Estimates, from a fitted model

# ML-estimated incompressibility [GPa]; ML-estimated enthalpy of formation [eV/atom]; ML-estimated highest Γ-point phonon frequency [THz]; ML-estimated shear modulus [gigapascals]
Tl2Se3 = 22.2 -0.23 6.6 9.1
Nb2InIr = 199 -0.37 6.8 74
NaScGeO4 = 100 -2.75 25 47.6
OGe = 39.6 -1.41 17 32.5
K6Zn12CdO16 = 88 -1.72 19 33.2
Ge3.44P0.56 = 65 -0.01 11 45.6
Ba4FeSbO8 = 109 -2.60 20 49.5
ZrTi2 = 98 -0.04 6.7 36.1
tetragonal SbNb (I41md) = 140 -0.39 7.0 73
SmRu4Sb12 = 100 -0.35 7.1 53
Ta2Ga2Sb2Se5 = 40.0 -0.65 8.3 22.7
CeBr4 = 19.2 -1.88 5.8 8.4
Ir0.4Ti0.6O2 = 245 -2.28 23 97
BaErSi4N7 = 183 -1.49 32 110
Ba2F6Ni = 62 -3.52 14 33.0
Mg1.52Ga1.48O4 = 168 -2.66 22 80